Machine-learning estimates, not calculations

Within ML-predicted r2SCAN+rVV10, LaYO<sub>3</sub>(110) (Pnma) on ZnRh<sub>2</sub>O<sub>4</sub>(111) (Fd-3m) is found to have a work of separation of 2.43 J/m².